Estimates, from a fitted model

For each compound: ML-estimated bulk modulus [GPa]; ML-estimated ΔH_f [eV/at.]; ML-estimated melting point [kelvin]
Co2.93Al0.07S4 is 110 -0.55 1410
VO2H is 130 -2.0 1503
C1 Hg2 Zn1 is 64 0.47 647
Ba1 Co2 S3 (Pnma, orthorhombic) is 50 -1.1 1431
Rb0.75K1.25S5O16 is 18 -1.6 494
Dy2Ni1.94Cd0.95In0.05 is 80 -0.43 1234
GdPd2.9Te0.1B0.35 (Pm-3m, cubic) is 140 -0.8 1591
FeI3 (iron(III) iodide) is 13 -0.30 619